Estimates for ideal, clean interfaces

ML-r2SCAN+rVV10 predicts that Sr(001) bonded to Al-terminated Nb2AlC(0001) (211 MAX structure) (remark: this method has passed no lab check, and failed one on pairs that react) has a work of separation of 1.6 J/m^2.
ML-r2SCAN+rVV10 gives Ca3WO6(010) [P21/c] with a ScPdSb(110) [F-43m] overlayer a work of separation of 1.6 J/m^2.
ML-r2SCAN+rVV10 gives SrHg(100) [Pm-3m] with a TiAl3(001) [I4/mmm] overlayer a work of separation of 2.3 J/m^2.
ML-r2SCAN+rVV10 gives Ca(100) [Fm-3m] with a ScAs(100) [Fm-3m] overlayer a work of separation of 1.3 J/m^2.
ML-r2SCAN+rVV10 predicts that Pm-3m MgAu(100) on Fm-3m TaC(100) has a work of separation of 2.7 J/m^2.
ML-r2SCAN+rVV10 predicts that Re(0001) bonded to ZrN(110) (rock salt structure) (remark: this method has passed no lab check, and failed one on pairs that react) has a work of separation of 4.1 J/m^2.
ML-r2SCAN+rVV10 predicts that Mg2SiO4(100) [Pnma] with a TiSb2(110) [I4/mcm] overlayer (remark: this method failed a lab check: work of separation) has a work of separation of 0.8 J/m^2.
ML-r2SCAN+rVV10 gives Pm-3m TiRe(110) on P4/mmm NbRu(101) a work of separation of 6.4 J/m^2.
ML-r2SCAN+rVV10 gives YCuS2(100) [Pnma] with a SrHCl(001) [P4/nmm] overlayer a work of separation of 0.5 J/m^2.
ML-r2SCAN+rVV10 gives CaSe(100) [Fm-3m] with a PdHg(101) [P4/mmm] overlayer (remark: this method failed a lab check: work of separation) a work of separation of 0.8 J/m^2.
ML-r2SCAN+rVV10 predicts that Fm-3m Th(111) on P3121 GaPO4(0001) (remark: this method failed a lab check: work of separation) has a work of separation of 2.8 J/m^2.
ML-r2SCAN+rVV10 gives Immm Nb3B4(001) on P42/nmc ZrO2(001) (remark: this method failed a lab check: work of separation) a work of separation of 2.5 J/m^2.